ML-r2SCAN+rVV10 gives a dilute Ni solute in hexagonal C (carbon) (space group P6₃/mmc, no. 194) an E_sol relative to the pure solute element of 5.54 eV.
ML-HSE predicts that tetragonal Ga₂BiS₄(100) (space group P4/nnc, no. 126) (from the bulk band edges) has an ionization potential (IP) of 7.06 eV.
ML-r2SCAN+rVV10 gives tetragonal AgMg₃Sb₃ (space group P4/nmm, no. 129) a B0 of 50.0 GPa.
ML-r²SCAN gives rhombohedral Ba₂Tb₂CrB₁₂Ru (space group R3m, no. 160) a B0 of 150 GPa.
ML-r²SCAN predicts that amorphous Hf₀.₄₁Y₀.₃₈Pb₀.₂₁OxNy (N/(N+O) = 0.5) (remark: a learned potential made the glass) has an ε(0) of 23.6.
ML-r2SCAN with HSE06's shift predicts that amorphous Ge₃₁Sb₁₇Te₅₂ (remark: a learned potential made the glass; this method failed a lab check) has an estimated Tauc gap of 0.45 eV.
ML-r2SCAN+rVV10 with HSE06 band edges predicts that an As vacancy in tetragonal ZnMgSi₂As₄ (space group I4̄, no. 82) (remark: further charges may be stable) has a (0/-1) acceptor level above the valence band of 0.76 eV.
ML-r²SCAN gives crystalline Al3Ru on amorphous Al2O3 (remark: a learned potential made the glass; this method failed a lab check) a Φm,eff of 3.73 eV.
ML-r2SCAN+rVV10 with HSE06 band edges gives monolayer WSi2N4 on 1T-TaSe2 (remark: this method failed a lab check) an electron injection barrier of 2.01 eV.
ML-r2SCAN+rVV10 with HSE06 band edges predicts that I4/mcm Mo5Si3(110) on Fm-3m Ba2MgWO6(111) (remark: this method failed a lab check) has an electron injection barrier of 0.50 eV.
ML-r2SCAN+rVV10 gives rhombohedral Pd₂In₂Sr (space group R3̄m, no. 166) a G of 23.1 GPa.
ML-r2SCAN and r2SCAN+rVV10 gives orthorhombic GaInAlSb₃ (space group Cmce, no. 64) an ε(0) of 15.7.
ML-r2SCAN with HSE06's shift gives amorphous Si₀.₆₁K₀.₁₇Na₀.₁₄Li₀.₀₈O₁.₄₁₅ (remark: a learned potential made the glass; this method failed a lab check) an estimated Tauc gap of 5.89 eV.
ML-r2SCAN and PBEsol+U predicts that tetragonal Hg₂ZnBeTe₂Se₂ (space group I4̄2d, no. 122) has an ε(0) of 16.8.
ML-r2SCAN+rVV10 gives the (01-12) surface of NaVO3 (space group R-3) an E_surf of 0.65 J/m2.
ML-HSE gives triclinic Mg₄Tb₄S₅O₅ (space group P1, no. 1) a high-frequency dielectric constant ε∞ of 4.67.
ML-r2SCAN+rVV10 predicts that monoclinic Ag₂Sc₅Ce₅Se₁₆ (space group C2, no. 5) (remark: without LO-TO splitting) has a highest-frequency Γ mode without LO–TO splitting of 266 1/cm.
ML-r2SCAN+rVV10 predicts that amorphous Ni39Se52Ca9 (remark: a learned potential made the glass) has a density ρ of 5.25 g/cc.
ML-HSE predicts that the (10-1) surface of ZnAlVF6 (space group C2) (from the bulk band edges) has an ionization potential (IP) of 6.25 eV.
ML-r²SCAN gives monoclinic ZnRhLa₂ (space group P2₁/m, no. 11) a G of 12.6 GPa.
ML-r²SCAN gives tetragonal Al₃ZnRh₄ (space group I4/mmm, no. 139) a formation energy from the elements of -1.04 eV atom⁻¹.
ML-r²SCAN gives orthorhombic AlBeMgPN₄ (space group Pna2₁, no. 33) a B0 of 194 GPa.
ML-RPBE predicts that the (013) surface of Bi2CoPd3O8 (space group P-1) has an E_ads of OH (RPBE) of 0.42 eV.
ML-r2SCAN with HSE06's shift predicts that amorphous P₀.₇₅W₀.₂₅OxNy (N/(N+O) = 0.31) (remark: a learned potential made the glass; this method failed a lab check) has an estimated Tauc gap of 3.71 eV.